At the ML-r2SCAN meta-GGA level, NbReWSO12 (P-1) shows a shear modulus of 32.2 GPa.
According to ML-r2SCAN+U, trigonal AcNiRuO$_6$ (P312) has a shear modulus of 50 GPa.
According to ML-r2SCAN+rVV10, Ac3Sn2C12 (P-3m1) has a shear modulus of 51 GPa.
According to ML-r2SCAN+rVV10, monoclinic TaCrSnS$_5$ (P2$_1$/m) has a shear modulus of 23.0 GPa.
According to ML-r2SCAN meta-GGA, tetragonal PrZrP$_5$O$_{16}$ (P4mm) has a shear modulus of 39.4 GPa.
According to ML-r2SCAN meta-GGA, Li4(SH)3Cl (P213) has a shear modulus of 7.8 GPa.
At the ML-r2SCAN meta-GGA level, monoclinic Bi$_2$Pt$_2$InY$_3$ (Cm) shows a shear modulus of 39.3 GPa.
At the ML-r2SCAN meta-GGA level, tetragonal Ga$_2$NbW$_3$C$_3$ (P4/mmm) shows a shear modulus of 129 GPa.
At the ML-r2SCAN+U level, orthorhombic NH$_4$CoPO$_4$·H$_2$O (Pnma) shows a shear modulus of 25.5 GPa.
According to ML-r2SCAN+rVV10, hexagonal SrHf$_2$ (P6$_3$/mmc) has a shear modulus of 29.0 GPa.
According to ML-r2SCAN+rVV10, trigonal Ni$_2$Sb$_2$Se$_5$ (P$\bar{3}$m1) has a shear modulus of 23.9 GPa.
According to ML-r2SCAN meta-GGA, tetragonal La$_6$PuSb$_2$Pt (P4/mbm) has a shear modulus of 24.0 GPa.
According to ML-r2SCAN meta-GGA, Cr2ZrGeSe6 (Fdd2) has a shear modulus of 31.4 GPa.
According to ML-r2SCAN meta-GGA, trigonal TiAl$_3$Co$_6$Re$_2$ (P$\bar{3}$m1) has a shear modulus of 113 GPa.
According to ML-r2SCAN meta-GGA, trigonal GePd$_2$Si$_6$ (P$\bar{3}$1m) has a shear modulus of 40.7 GPa.
According to ML-r2SCAN+rVV10, tetragonal In$_2$TeS (P4mm) has a shear modulus of 15.7 GPa.
At the ML-r2SCAN meta-GGA level, rhombohedral BaSm$_5$Si$_3$Ir$_4$Pd (R3m) shows a shear modulus of 31.4 GPa.
According to ML-r2SCAN+rVV10, MgAl2SnP4 (Pc) has a shear modulus of 37.4 GPa.
At the ML-r2SCAN meta-GGA level, Ag12Zn9Sn2Ge (P42/mmc) shows a shear modulus of 22.3 GPa.
According to ML-r2SCAN meta-GGA, CoSc2Sb4 (C2/m) has a shear modulus of 38.2 GPa.
According to ML-r2SCAN meta-GGA, Mg3Zn3In2Co2 (P21/m) has a shear modulus of 33.0 GPa.
At the ML-r2SCAN meta-GGA level, orthorhombic NaHF$_2$ (Pnnm) shows a shear modulus of 17.2 GPa.
At the ML-r2SCAN+D4 level, tetragonal Cu$_2$SiS$_4$ (I$\bar{4}$2m) shows a shear modulus of 16.0 GPa.
At the ML-r2SCAN meta-GGA level, Sr7PbTa32O88 (P312) shows a shear modulus of 56 GPa.